Within ML-r2SCAN with HSE06 band edges, a Li self-interstitial (Li$_{\mathrm{i}}$) in orthorhombic Li$_{6}$NI$_{3}$ in Ibca (in the growth that favours it most) (remark: further charges may be stable) is found to have an E$_{form}$ (E$_{F}$ at midgap) of -0.25 eV. the tetragonal MnF$_{2}$(100)/tetragonal AgTcO$_{4}$(001) interface was studied in ML-r2SCAN+rVV10 with HSE06 band edges, where its barrier height for holes going from the film to the substrate equals 0.48 eV. InSe(0001) [P6$_{3}$/mmc] on cubic La(100) was studied in ML-r2SCAN+rVV10 (remark: this method failed a lab check), where its separation work equals 2.24 J m-2. Within ML-r²SCAN, the hexagonal Sn$_{3}$Au$_{6}$Ca$_{2}$ (21$\bar{3}$1) surface in P$\bar{6}$2m is found to have a specific surface energy of 0.67 J m-2. Within ML-r2SCAN+D3, amorphous Ge$_{21}$Te$_{79}$ (remark: a learned potential made the glass) is found to have a predicted E$_{g}$ (without band tails) of 0.92 eV. Within ML-r2SCAN and r2SCAN+rVV10, tetragonal Ga$_{2}$ZnSe$_{4}$ in I$\bar{4}$ is found to have a clamped-ion dielectric permittivity ε(∞) of 6.77. amorphous Hf5Ge2S93 was studied in ML-r2SCAN with HSE06's shift (remark: a learned potential made the glass; this method failed a lab check), where its predicted band gap energy by the Tauc method equals 2.34 eV. trigonal Pt$_{4}$TeSe$_{3}$ in P3m1 was studied in ML-r²SCAN, where its G equals 21.7 GPa. Within ML-r2SCAN+rVV10, monoclinic C$_{13}$H$_{12}$BrN$_{3}$O$_{4}$ in Cc is found to have an effective mass of electrons of 9.7 m0. orthorhombic RhLu$_{3}$S$_{6}$ in Fdd2 was studied in ML-r2SCAN+rVV10, quasi-harmonic to first order, where its r2SCAN-calculated average linear thermal expansivity at T = 300 K equals 7.9 10⁻⁶/K. A vacancy on the N sublattice (VN) in orthorhombic C$_{14}$H$_{22}$N$_{2}$Sn in Cmcm was studied in ML-DD-RSH-CAM (remark: further charges may be stable), where its charge-state transition level (+1/0) referenced to the VBM equals 1.36 eV. amorphous Sb$_{28}$As$_{72}$ was studied in ML-r2SCAN+rVV10 (remark: a learned potential made the glass), where its Young's modulus E equals 31.3 GPa. Within ML-r2SCAN+rVV10, cubic HgAg$_{2}$Ti$_{6}$Te$_{14}$ in Pa$\bar{3}$ is found to have a plasma energy of 0.80 eV. amorphous Ge$_{38}$Sn$_{19}$S$_{30}$Te$_{13}$ was studied in ML-r2SCAN+rVV10 (remark: a learned potential made the glass), where its density equals 4.84 g/cm^3. Within ML-r²SCAN, a dilute Hf solute in hexagonal Ru in P6$_{3}$/mmc is found to have a solution enthalpy referenced to the pure solute element of -0.52 eV. Within ML-r2SCAN with HSE06 band edges, Pt2Ge on InAs(001) (remark: this method failed a lab check) is found to have an electron Schottky barrier of -0.30 eV. a V$_{3}$Sn/O-terminated diamond(110) stack was studied in ML-r2SCAN with HSE06 band edges (remark: this method failed a lab check), where its electron Schottky barrier equals 3.20 eV. Within ML-r2SCAN+rVV10, amorphous As$_{28}$Se$_{53}$Te$_{19}$ (remark: a learned potential made the glass) is found to have a ΔE$_{form}$ of 0.02 eV atom⁻¹. Cd0.4375Mg0.5625S/Zn0.0625Mg0.9375S0.6875Te0.3125 on InP(001) was studied in ML-HSE06+SOC (remark: this method failed a lab check), where its barrier height for holes going from the first layer to the second layer equals -0.96 eV. triclinic C$_{3}$H$_{10}$Cl$_{2}$N$_{2}$O$_{4}$ in P$\bar{1}$ was studied in ML-r2SCAN+rVV10, where its effective mass of electrons equals 3.7 m0. Within an ML model of a learned potential, amorphous Si$_{0.88}$Y$_{0.12}$O$_{1.181}$N$_{0.506}$ is found to have a density of 2.87 g/cm^3. Within ML-HSE, rhombohedral Nb$_{4}$MgLi$_{2}$O$_{8}$ in R$\bar{3}$m is found to have a predicted E$_{g}$ of 2.26 eV. Within ML-r2SCAN+rVV10, hexagonal TaSi$_{2}$(0001) on trigonal La$_{2}$O$_{2}$S(0001) (remark: this method failed a lab check) is found to have a separation work of 1.53 J m-2. Cu(001) on ZrO2(111) (baddeleyite structure) was studied in ML-r2SCAN+rVV10 with HSE06 band edges, where its electron Schottky barrier equals 1.26 eV. Within ML-r²SCAN, RbGe in I41/acd is found to have an effective mass of electrons of 0.53 m0. Within ML-r2SCAN+rVV10, the (011) surface of NaCdInSb2 in P2/m is found to have a valence band maximum below the vacuum level of 4.06 eV. the monoclinic ZrCuSbO$_{5}$ (110) surface in Cc was studied in ML-r²SCAN, where its specific surface energy equals 0.79 J m-2. Within ML-r2SCAN+rVV10 with HSE06 band edges, rhombohedral InSe(0001) with a cubic Ir(100) overlayer (remark: this method failed a lab check) is found to have an electron Schottky barrier of 0.30 eV. Ta and Zr on each other's sites in Zr6Ta15C16 in P4/mbm (charge: 0) was studied in ML-r²SCAN, where its energy required to interchange two atoms on nearby lattice sites equals 0.05 eV. a-Si–Mg–B–Al–O–N (25.4 at.% Si, 7 at.% Mg, 4.5 at.% B, 4.1 at.% Al, 35.4 at.% O and 23.6 at.% N) was studied in ML-r2SCAN+rVV10 (remark: a learned potential made the glass), where its density equals 2.72 g/cm^3. Within ML-r2SCAN+rVV10 with HSE06 band edges, rhombohedral Ba$_{3}$As$_{2}$O$_{8}$(0001) with an orthorhombic TiSi(110) overlayer (remark: this method failed a lab check) is found to have an electron Schottky barrier of 1.32 eV. amorphous 53Y$_{2}$O$_{3}$–47Al$_{2}$O$_{3}$ (mol%) was studied in ML-r2SCAN with HSE06's shift (remark: a learned potential made the glass; this method failed a lab check), where its predicted band gap energy by the Tauc method equals 5.61 eV.